Approximate values: calculated results with some random noise added.

According to approximate DFT (r2SCAN), the migration barrier ΔE_m in all three dimensions (upper limit) for Zn migration by the interstitial mechanism in ZrSiO4 (I41/amd, zircon-type, charge +2) equals 2.2 eV.
The approximate DFT (r2SCAN) migration barrier in all three dimensions for V_Mg-mediated Cu_Mg diffusion in magnesium oxide (MgO) (-2 charge state, unpaired electrons: 1) (remark: The lowest form has the vacancy as far from the guest as the definition allows, so they may repel, and be kept together only by the definition) is about 2.5 eV.
Method: approximate DFT (r2SCAN); property: (0/−1) thermodynamic transition level above the valence band edge; structure: Cl on Se's site next to Re on W's site in 2H-WSe2 (P63/mmc) (remark: at or just beyond a band edge in HSE06); value: about 1.68 eV.
Applied to Ga_Ge or Ga_Si at the interface between Si and the Si₀.₇₅Ge₀.₂₅(001) substrate (areal density 1.66 × 10¹⁴ cm⁻²) (remark: the alloy is an ordered stand-in), approximate DFT (r2SCAN) gives the segregation energy from bulk Si as about -0.11 eV.
For the complex formed by gallium replacing magnesium and gallium replacing magnesium (Ga_Mg–Ga_Mg) in magnesium oxide (MgO), the E_bind (neutral pair from neutral constituents, isolated defects minus complex) expected from approximate hybrid DFT (HSE06) is 0.5 eV.
For the conduction band offset E_c(PtTeSe) − E_c(Mo₀.₂₅W₀.₇₅S₂) of PtTeSe on Mo0.25W0.75S2, approximate r²SCAN+rVV10 with HSE06 band edges yields -0.3 eV.
The approximate PBE0 value of the (0/−1) thermodynamic transition level above the valence band edge for the complex formed by silicon replacing germanium and aluminum replacing germanium (Si_Ge–Al_Ge) in rutile germanium dioxide (#136) is 0.85 eV.
What does approximate r²SCAN+rVV10 with HSE06 band edges give for the valence band offset E_v(YOI) − E_v(LaOI) of LaOI/YOI bilayer (remark: this method failed a lab check: barrier for holes)? -0.18 eV.
The short answer is that the approximate hybrid DFT (HSE06) E_bind (Fermi energy at mid-gap, isolated defects minus complex) for Si on Hf's site next to interstitial H in HfSiO4 (I41/amd) is about 1.0 eV.
For Sn migration by the interstitial mechanism in Ga2O3 (C2/m, β-phase, charge +2), we find the approximate DFT (r2SCAN) migration barrier ΔE_m in all three dimensions (upper limit) to be 1.7 eV.
Note on the complex formed by a substitutional bismuth impurity and a substitutional aluminum impurity (Bi_Si–Al_Si) in silicon (Si): E_bind (neutral pair from neutral constituents, isolated defects minus complex) with approximate hybrid DFT (HSE06) is 1.76 eV.
Property: electron barrier height shift; system: As for Si in plane 3 (site 4, with 4 Si as neighbours) at a contact of amorphous Ti0.50Si0.50 on Si, sample 26; approximate HSE06 (VASP, unrelaxed, k points: 2) value: -0.4 eV.
Going by approximate HSE06 with spin–orbit coupling, the electron barrier height shift for Sn_Si in the film at the a-Ti₀.₃₃Si₀.₆₇/Si interface (sample 3, site 1, neighbors: 4 Si) should be about -0.05 eV.
If approximate DFT (r2SCAN) is used for V_Cu-mediated Si_Cu diffusion in copper (Cu), the resulting E_form(vacancy) is 1.2 eV.
